Estimated by a model fitted to DFT

zinc-blende GaAs, F_As-Be_i complex by surrogate HSE06 => energy lowering upon pairing, F_As(0) + Be_i(+2) → F_As–Be_i(+2) 1.18 eV
HfO2 in Pca21, substitutional Ta on the Hf site as a nearest neighbour of a single Ag atom replacing Hf by ML-estimated HSE06 (remark: shallow levels aren't counted) => energy of the -7/-8 transition below the conduction band bottom 0.17 eV
wurtzite AlN in P63mc, V_N-Na_i complex by ML-HSE06 (remark: shallow levels aren't counted) => position of the +4/+2 level above the VBM 0.32 eV
m-ZrO2, complex of the Sc-on-Zr substitution and Fe at a site normally held by Zr at nearest-neighbour separation by ML-predicted HSE06 => fixed-charge binding energy (q = +1) 0.36 eV
wurtzite BeO in P63mc, nearest-neighbor pair of a hydrogen atom at an interstitial site and zinc substituting for beryllium by ML-estimated HSE06 (remark: shallow levels aren't counted) => +2/+1 ionization level above the VBM 0.32 eV
HfSiO4 in I41/amd, vanadium migration by the interstitial mechanism, zircon-type, charge +5 by estimated r2SCAN meta-GGA => migration barrier 1.09 eV
MgO in Fm-3m, 1NN complex of the C interstitial with substitutional N on the O site by ML-estimated HSE06 (remark: shallow levels aren't counted) => +1/0 ionization level above the VBM 3.51 eV
diamond cubic Si in Fd-3m, complex of a single Al atom replacing Si and the Na interstitial at nearest-neighbour separation by ML-HSE06 => pair binding energy (Al_Si(-1) + Na_i(+1) → Al_Si–Na_i(0)) 0.57 eV
zinc-blende CdTe in F-43m, Ag_Cd-Ni_i complex by ML-predicted HSE06 => defect-pair binding energy for Ag_Cd(-1) + Ni_i(+1) → Ag_Cd–Ni_i(0) 0.49 eV
wurtzite ZnO, Cu interstitial beside Si substituting for Zn by ML-HSE06 => binding energy (positive if they attract) (Fermi level at mid-gap) -1.01 eV
cuprite (Cu2O), cadmium replacing a copper atom next to substitutional rhenium on the copper sublattice by surrogate HSE06 => energy released by the reaction Cd_Cu(+1) + Re_Cu(+1) → Cd_Cu–Re_Cu(+2) -0.17 eV
bixbyite In2O3 in Ia-3, Be on In's site next to Hf on In's site by surrogate HSE06 (remark: shallow levels aren't counted) => (+1/0) level measured from the valence band maximum 0.82 eV
HfZrO4 in Pc, C_O-Li_i pair, an ordered alloy by ML-predicted HSE06 (remark: shallow levels aren't counted) => transition level for -1/-3 relative to the VBM 5.51 eV
Si2N2O in Cmc21, Sn_Si-W_Si complex by estimated HSE06 => binding energy when E_F lies at the valence band's top 0.12 eV
4H-SiC, Ag_Si-Ga_Si pair by ML-HSE06 => stabilization energy of the pair in Ag_Si(-3) + Ga_Si(-1) → Ag_Si–Ga_Si(-4) -1.37 eV
La2O3 in P-3m1, migration of interstitial Zr, hexagonal, charge +4 by ML-predicted HSE06 => diffusion barrier 1.63 eV
beta-Ga2O3 in C2/m, Mo_Ga-Ga_i pair by ML-estimated HSE06 => complex binding energy, Mo_Ga(+1) + Ga_i(+3) → Mo_Ga–Ga_i(+4) -0.78 eV
rutile SnO2, Al occupying one Sn site as a nearest neighbour of a single Sr atom replacing Sn by estimated HSE06 => binding energy (positive if they attract) (between neutral defects) 1.32 eV
α-CaF2, O substituting for F beside an Ag atom occupying a Ca site by estimated HSE06 (remark: shallow levels aren't counted) => ε(+2/+1) − E_V 0.93 eV
SiGe in F-43m, interstitial palladium diffusion, ordered zinc-blende, charge +1 by ML-r2SCAN => migration barrier 0.28 eV
diamond, -2 state of vacancy-assisted Lu on C sites (with V_C) by ML-r2SCAN => migration energy 8.69 eV
α-Al2O3, Ca-on-Al substitution adjacent to interstitial Fe by estimated HSE06 (remark: shallow levels aren't counted) => thermodynamic +2/+1 level above the valence band 2.09 eV
rhombohedral LaAlO3, complex of a C_La substitution and gallium substituting for oxygen by estimated HSE06 => binding energy (positive if they attract) (C_La(+1) + Ga_O(+5) → C_La–Ga_O(+6)) 1.82 eV
anatase TiO2 in I41/amd, Zr on the Ti sublattice next to the Al_Ti substitutional defect by surrogate HSE06 => reaction energy gain for Al_Ti(0) + Zr_Ti(0) → Al_Ti–Zr_Ti(0) 0.03 eV
ZnTe in F-43m, Cl atom at an interstitial site beside Cd substituting for Zn by ML-predicted HSE06 (remark: shallow levels aren't counted) => depth of the +1/-1 level below the CBM 1.74 eV
ordered crystalline InGaZnO4 in No. 10, vanadium hopping between interstitial positions, q = +2 by ML-estimated HSE06 => migration barrier 1.13 eV
beta-Si3N4, nearest-neighbour configuration of Sn substituting for Si and one Zn atom in place of a host Si atom by ML-predicted HSE06 (remark: shallow levels aren't counted) => location of ε(-1/-2) above the valence band edge 1.6 eV
rutile GeO2, S_O + V_O complex in the 0 charge state by estimated r2SCAN => migration barrier 3.66 eV
rock-salt TaC, Pt_C–V_C pair by ML-r2SCAN => activation energy for migration 4.12 eV
alpha-quartz SiO2 in P3221, Zr-on-Si substitution paired with P on the O sublattice at nearest-neighbour distance by ML-estimated HSE06 => binding energy (positive if they attract) (P_O(0) + Zr_Si(0) → P_O–Zr_Si(0)) 0.33 eV
bulk 2H-WSe2, extra, interstitial potassium atom paired with a tungsten atom at an interstitial site by ML-predicted HSE06 => fixed-charge binding energy for K_i(+1) + W_i(+2) → K_i–W_i(+3) -0.66 eV
fcc Rh, Sc on Rh moving with a neighbouring V_Rh by ML-predicted r2SCAN => migration barrier 1.89 eV